Estimates, from a fitted model

For each compound: ML-estimated band gap [electron-volts]; ML-estimated highest optical phonon frequency [wavenumbers]; ML-estimated thermal conductivity k [W/(cm K)]
NaCa2Nb2.76Ta0.24O10 3.70, 892, 0.0142
TiCo0.5Ni0.5O3 2.26, 728, 0.0363
SnBeAs2 1.20, 548, 0.111
ZnCsSbS3 2.55, 381, 0.0069
TiZrSr4O8 3.75, 701, 0.0219
AlP0.8Sb0.2 1.86, 446, 0.167
caesium trifluoride 3.65, 595, 0.0074
TbAgTeS 1.62, 261, 0.0081
Zr1.82Hf0.04CuS4 1.14, 379, 0.0198
Mn0.7Zn0.3SiN2 3.71, 978, 0.078
Lu2CdTe4 1.14, 167, 0.0132
Ca5Sb14S26 1.50, 334, 0.0111
C37.5O0.5H22 1.96, 3343, 0.068
Cd2BCu2Se5 1.67, 593, 0.0118
GdGeSeO5 4.82, 833, 0.0312
ErCeTe3 (#62) 0.67, 169, 0.0079
NdSr2SbO6 4.03, 711, 0.0221
S0.1O0.9 4.07, 1763, 0.0212
GeSr3O5 4.64, 805, 0.0219
Co0.05Sr0.95F2 6.77, 351, 0.0344
KBi0.01Sb0.99S2 1.73, 332, 0.0133
FeMnTe2 (#216) 1.00, 221, 0.0268
thulium sesquitelluride 1.09, 158, 0.0153
Zn0.31Co0.69O 2.91, 519, 0.055